Estimates for ideal, clean interfaces

{"compound": "neodymium oxybromide (001) (P4/nmm) on a SrCaSi(001) (Pnma) substrate", "method": "ML-estimated r2SCAN+rVV10", "ideal work of separation [J m⁻²]": 0.45}
{"compound": "CuAl(11-2) (C2/m) on a SrCuAs(10-10) (P6_3/mmc) substrate", "method": "ML-estimated r2SCAN+rVV10", "remark": "this method failed a lab check: work of separation", "ideal work of separation [J m⁻²]": 1.65}
{"compound": "P42/mnm MoO2(100) on P42/mnm FeF2(101)", "method": "ML-estimated r2SCAN+rVV10", "remark": "this method failed a lab check: work of separation", "ideal work of separation [J m⁻²]": 1.66}
{"compound": "ruthenium dioxide (110) (P4_2/mnm) on a ScNiSb(100) (F-43m) substrate", "method": "ML-estimated r2SCAN+rVV10", "remark": "this method failed a lab check: work of separation", "ideal work of separation [J m⁻²]": 2.71}
{"compound": "indium(101) (I4/mmm) on a lanthanum oxyselenide (0001) (P-3m1) substrate", "method": "ML-estimated r2SCAN+rVV10", "remark": "this method failed a lab check: work of separation", "ideal work of separation [J m⁻²]": 0.61}
{"compound": "copper(I) chloride (110) (F-43m) on a Sr2SnS4(100) (Ama2) substrate", "method": "ML-estimated r2SCAN+rVV10", "ideal work of separation [J m⁻²]": 0.6}
{"compound": "R-3m Pt2Te3(0001) on Pm-3m YPd3(110)", "method": "ML-estimated r2SCAN+rVV10", "ideal work of separation [J m⁻²]": 1.73}
{"compound": "pentatitanium trisilicide (10-11) (P6_3/mcm) on a scandium monosilicide (010) (Cmcm) substrate", "method": "ML-estimated r2SCAN+rVV10", "ideal work of separation [J m⁻²]": 2.83}
{"compound": "TaNi3(001) (Pmmn) on an arsenic telluride (001) (C2/m) substrate", "method": "ML-estimated r2SCAN+rVV10", "remark": "this method failed a lab check: work of separation", "ideal work of separation [J m⁻²]": 2.33}
{"compound": "Fm-3m Co2MnSi(111) on P63/mmc TlInS2(0001)", "method": "ML-estimated r2SCAN+rVV10", "remark": "this method failed a lab check: work of separation", "ideal work of separation [J m⁻²]": 1.22}
{"compound": "nickel arsenide (10-10) (P6_3/mmc) on a bismuth iridate (100) (Fd-3m) substrate", "method": "ML-estimated r2SCAN+rVV10", "ideal work of separation [J m⁻²]": 1.3}
{"compound": "TbZn(100) (Pm-3m) on a carbon(110) (Fd-3m) substrate", "method": "ML-estimated r2SCAN+rVV10", "remark": "this method failed a lab check: work of separation", "ideal work of separation [J m⁻²]": 4.75}
{"compound": "boron nitride (100) (F-43m) on a calcium cyanamide (01-12) (R-3m) substrate", "method": "ML-estimated r2SCAN+rVV10", "ideal work of separation [J m⁻²]": 1.81}
{"compound": "P63/mmc Hf2S(0001) on I-4 Ti3Ge(101)", "method": "ML-estimated r2SCAN+rVV10", "ideal work of separation [J m⁻²]": 3.47}
{"compound": "platinum monogermanide (001) (Pnma) on a thulium(0001) (P6_3/mmc) substrate", "method": "ML-estimated r2SCAN+rVV10", "ideal work of separation [J m⁻²]": 3.84}
{"compound": "iridium(100) (Fm-3m) on an AlGa3N4(010) (Cm) [wurtzite (11-20)] substrate", "method": "ML-estimated r2SCAN+rVV10", "remark": "this method failed a lab check: work of separation", "ideal work of separation [J m⁻²]": 2.82}
{"compound": "MgAg(100) (Pm-3m) on a copper(I) chloride (100) (F-43m) substrate", "method": "ML-estimated r2SCAN+rVV10", "remark": "this method failed a lab check: work of separation", "ideal work of separation [J m⁻²]": 1.29}
{"compound": "Nb5N6(10-10) (P6_3/mcm) on a cadmium diphosphide (010) (Pna2_1) substrate", "method": "ML-estimated r2SCAN+rVV10", "remark": "this method failed a lab check: work of separation", "ideal work of separation [J m⁻²]": 2.03}
{"compound": "Y2BiO2(001) (I4/mmm) on a pentaniobium trisilicide (110) (I4/mcm) substrate", "method": "ML-estimated r2SCAN+rVV10", "ideal work of separation [J m⁻²]": 2.61}
{"compound": "TaNi2(110) (I4/mmm) on a VRh3(100) (Pm-3m) substrate", "method": "ML-estimated r2SCAN+rVV10", "ideal work of separation [J m⁻²]": 5.15}
{"compound": "calcium fluoride (111) (Fm-3m) on a palladium thiophosphate (0001) (P-3m1) substrate", "method": "ML-estimated r2SCAN+rVV10", "ideal work of separation [J m⁻²]": 0.14}
{"compound": "lithium cyanamide (101) (I4/mmm) on a zirconium disulfide (0001) (P-3m1) substrate", "method": "ML-estimated r2SCAN+rVV10", "ideal work of separation [J m⁻²]": 0.38}
{"compound": "platinum ditelluride (0001) (P-3m1) on a distrontium silicide (100) (Pnma) substrate", "method": "ML-estimated r2SCAN+rVV10", "remark": "this method failed a lab check: work of separation", "ideal work of separation [J m⁻²]": 0.97}
{"compound": "carbon(110) (Fd-3m) on a vanadium pentoxide (001) (P2_1/m) substrate", "method": "ML-estimated r2SCAN+rVV10", "ideal work of separation [J m⁻²]": 1.07}